Bi in Mo at 750 K; ML-r2SCAN; free energy of grain boundary segregation -1.61 eV
Ag with Mn in solid solution (650 K); ML-r2SCAN; free energy of grain boundary segregation -0.01 eV
Tl in Pt at 400 K; ML-r2SCAN; free energy of grain boundary segregation -0.49 eV
palladium in hexagonal close-packed cobalt at 650 K; ML-r2SCAN; free energy of grain boundary segregation -0.26 eV
Pd with Sr in solid solution (450 K); ML-r2SCAN; free energy of grain boundary segregation -1.13 eV
Ta with Rh in solid solution (750 K); ML-r2SCAN; free energy of grain boundary segregation -0.59 eV
Re in Ti at 800 K; ML-r2SCAN; free energy of grain boundary segregation -0.44 eV
Ta with K in solid solution (550 K); ML-r2SCAN; free energy of grain boundary segregation -1.77 eV
Nb in Al at 750 K; ML-r2SCAN; free energy of grain boundary segregation -0.37 eV
W with Tl in solid solution (850 K); ML-r2SCAN; free energy of grain boundary segregation -1.85 eV
Rh with Bi in solid solution (550 K); ML-r2SCAN; free energy of grain boundary segregation -0.94 eV
titanium in hexagonal close-packed cobalt at 650 K; ML-r2SCAN; free energy of grain boundary segregation -0.31 eV
Ni with Mo in solid solution (800 K); ML-r2SCAN; free energy of grain boundary segregation -0.28 eV
Rh with N in solid solution (600 K); ML-r2SCAN; free energy of grain boundary segregation -0.90 eV
Al with Te in solid solution (650 K); ML-r2SCAN; free energy of grain boundary segregation -1.08 eV
Al with Na in solid solution (450 K); ML-r2SCAN; free energy of grain boundary segregation -0.84 eV